Estimated by a model fitted to DFT

Q: What does ML-estimated HSE06 give for the P_Si-Zn_Si pair in hafnon, HfSiO4 (remark: shallow levels aren't counted)?
A: The ε(-3/-5) referenced to the valence band edge is 7.06 eV.

Q: What does estimated HSE06 give for an aluminum atom occupying a zinc site paired with zirconium at a zinc site in zinc-blende ZnTe (remark: shallow levels aren't counted)?
A: The energy of the +3/+1 transition above the valence band top is 0.96 eV.